# Values estimated by a neural network (not simulated directly)

Calculations on K(110) in contact with β-gallia-type Ga2O3(100) with ML-r²SCAN+rVV10 with HSE06 band edges yield an electron barrier of -0.31 eV. With ML-r²SCAN+rVV10 with HSE06 band edges, we obtain for the MgAs4(100) (P4_12_12)/TeO2(100) (P4_12_12) heterointerface a valence offset (film less substrate) of 2.11 eV.